Within ML-RPBE, the (02-21) surface of Hf4Ti5Tc2Rh3 (P3) is found to have an E_ads(H) from RPBE of -0.97 eV. Within ML-RPBE, the cubic Cu1 S8 Ta4(1 1 1) surface (F-43m, no. 216) is found to have an energy of adsorption of CH3 (GGA-RPBE) of 0.51 eV. the tetragonal Ba2 Se1 Te1(1 1 2) surface (P-4m2, no. 115) was studied in ML-RPBE, where its energy of adsorption of COOH (GGA-RPBE) equals 0.49 eV. the monoclinic titanium trisulfide(0 0 1) surface (P2_1/m, no. 11) was studied in an ML model of the study of adsorption in HSE06 (starting from r2SCAN's structures), where its Ead of H using HSE06 equals 0.72 eV. the orthorhombic Al1 O6 Y3(1 1 0) surface (Cmc2_1, no. 36) was studied in an ML model of the study of adsorption in HSE06 (starting from r2SCAN+rVV10's structures), where its energy of adsorption of CO from the Heyd–Scuseria–Ernzerhof (HSE06) functional equals -0.27 eV. Within ML-RPBE, the hexagonal lutetium monoselenide(10-10) surface (P6_3/mmc, no. 194) is found to have an E_ads(N) from RPBE of -1.54 eV. The (001) surface of Ag3Ge (Pmmn) was studied in an ML model of the study of adsorption in HSE06 (starting from r2SCAN's structures), where its energy of adsorption of CO from the Heyd–Scuseria–Ernzerhof (HSE06) functional equals -0.11 eV. Within ML-BEEF-vdW, on RPBE's structures, the hexagonal C2 Zr7(1 0 0) surface (P6_3/mmc, no. 194) is found to have an energy of adsorption Ead of oxygen at the BEEF-vdW level of -3.61 eV.